Machine-learning estimates (not first-principles results).

- silicon(IV) oxide [C2/c], point defect As_Si: ML-r2SCAN with HSE06 band edges (remark: further charges may be stable) (0/-) acceptor level above the valence band 4.51 eV
- InCuGeRh [I4/mmm]: ML-r2SCAN, quasi-harmonic to first order αV/3 at 300 K (r2SCAN) 16.7 ppm/K